Estimates, from a fitted model

# ML-estimated Debye characteristic temperature [K]; ML-estimated thermal conductivity k [W m⁻¹ K⁻¹]; ML-estimated volume per atom [Å³]; ML-estimated shear modulus G [gigapascals]; ML-estimated melting point [K]
Nb<sub>2</sub>V<sub>3.17</sub>Ge<sub>0.83</sub> 432 11.5 15.2 86 2011
CaAg4N2 220 2.47 16.1 28.7 1141
Er<sub>3</sub>B<sub>2</sub>Rh<sub>7</sub> 318 17.3 14.9 75 1900
SmPTe 260 1.64 25 38.3 1664
IrTi<sub>4</sub> 352 13.7 16.1 58 1914
Nd2Ni5C3 354 4.17 13.2 55 1576
BrFeS 208 4.67 22 14.2 908
LaAs3Rh 299 3.70 20 52 1492
Al4Si6Rh7 463 26.8 13.6 98 1775
Ag1 Bi2 Pr1 184 24.4 27 26.2 1244
Ba<sub>0.85</sub>Ir<sub>3</sub>NiAs<sub>12</sub> 303 2.96 19.0 64 1460
Mg8Cu5 385 73 17.5 31.6 884
La3Cu2B2O3 348 12.1 15.5 54 1767
Y<sub>2</sub>OSi<sub>3</sub> 449 6.5 18.5 61 1823
Sm3PO7 418 1.59 13.4 62 2104
NdTe<sub>13</sub> 159 3.10 33 15.6 807